Estimated by a model fitted to DFT

- TiSi2(001) [Fddd] deposited on hexagonal La(0001): ML-estimated r2SCAN+rVV10 work of separation (WoS) 2.68 J m⁻²
- CsCl-type LiTl(100) deposited on rhombohedral LaAlO3(10-14): ML-estimated r2SCAN+rVV10 (remark: this method failed a lab check: work of separation) work of separation (WoS) 1.09 J m⁻²
- bcc W(110) deposited on hexagonal Ho(10-10): ML-estimated r2SCAN+rVV10 work of separation (WoS) 3.56 J m⁻²
- fcc Al(111) deposited on orthorhombic InVO4(010): ML-estimated r2SCAN+rVV10 (remark: this method failed a lab check: work of separation) work of separation (WoS) 1.46 J m⁻²
- β-W(100) deposited on antiperovskite Ti3InN(100): ML-estimated r2SCAN+rVV10 work of separation (WoS) 4.78 J m⁻²
- bcc Li(100) deposited on hexagonal NbB2(10-11): ML-estimated r2SCAN+rVV10 work of separation (WoS) 2.15 J m⁻²
- L10 NbIr(110) deposited on cubic MgAu(110): ML-estimated r2SCAN+rVV10 work of separation (WoS) 2.95 J m⁻²
- hexagonal Ru(10-11) deposited on cubic HoTl(110): ML-estimated r2SCAN+rVV10 work of separation (WoS) 3.73 J m⁻²
- I4/mcm Fe2B(101) on P-31m CaSb2O6(10-11): ML-estimated r2SCAN+rVV10 (remark: this method failed a lab check: work of separation) work of separation (WoS) 1.83 J m⁻²
- Fm-3m Pt(110) on P63/mmc Zr2InN(0001): ML-estimated r2SCAN+rVV10 work of separation (WoS) 6.07 J m⁻²
- F-43m VFeSb(110) on P-43n Ag3PO4(110): ML-estimated r2SCAN+rVV10 work of separation (WoS) 2.01 J m⁻²
- hexagonal Ti3Se4(10-10) deposited on cubic TiCoSb(110): ML-estimated r2SCAN+rVV10 (remark: this method failed a lab check: work of separation) work of separation (WoS) 1.53 J m⁻²
- cubic Sr3SnO(100) deposited on rock-salt PaAs(100): ML-estimated r2SCAN+rVV10 work of separation (WoS) 1.12 J m⁻²
- L12 NbIr3(100) deposited on cubic Ir3Ge7(100): ML-estimated r2SCAN+rVV10 work of separation (WoS) 4.02 J m⁻²
- Ca(001) on Sn-ended SrSnO3(010) (orthorhombic perovskite structure): ML-estimated r2SCAN+rVV10 (remark: this method failed a lab check: a work of adhesion's change between two substrates) interfacial cleavage energy 3.26 J m⁻²
- orthorhombic MoO3(100) deposited on tetragonal SmSF(001): ML-estimated r2SCAN+rVV10 work of separation (WoS) 0.62 J m⁻²
- orthorhombic ScSi(001) deposited on D022 NbGa3(001): ML-estimated r2SCAN+rVV10 work of separation (WoS) 2.48 J m⁻²
- monoclinic MoO2(010) deposited on rhombohedral ZnPtF6(01-12): ML-estimated r2SCAN+rVV10 (remark: this method failed a lab check: work of separation) work of separation (WoS) 1.21 J m⁻²
- R-3m KPrTe2(10-14) on P2/c MgWO4(010): ML-estimated r2SCAN+rVV10 work of separation (WoS) 0.62 J m⁻²
- cubic MgAg(100) deposited on CsCl-type HoHg(110): ML-estimated r2SCAN+rVV10 work of separation (WoS) 1.93 J m⁻²
- trigonal SrSb2O6(11-20) deposited on hexagonal LiO(0001): ML-estimated r2SCAN+rVV10 work of separation (WoS) 0.99 J m⁻²
- CuZn(110) in contact with O-terminated PdCoO2(0001) (delafossite structure): ML-estimated r2SCAN+rVV10 (remark: this method has passed no lab check, and failed one on pairs that react) interfacial cleavage energy 3 J m⁻²
- hexagonal Ti2GaC(0001) deposited on cubic V3Sb(111): ML-estimated r2SCAN+rVV10 work of separation (WoS) 3.93 J m⁻²
- orthorhombic GaO2H(100) deposited on trigonal Te(10-10): ML-estimated r2SCAN+rVV10 work of separation (WoS) 0.27 J m⁻²